Approximate values from a learned model for real and hypothetical materials (not simulated directly)

Crystal	Functional	Valence band offset (Sc2S3 relative to WSe2) [eV]
Sc2S3(001)/WSe2(0001) heterojunction	ML-r2SCAN+rVV10 with HSE06 band edges	-0.55